Approximate values from a learned model for known or invented materials (not simulated directly):

## monoclinic N4Sc3Zr3 (space group C2/m)
ML-r²SCAN results
free-carrier plasma frequency: 2.8 eV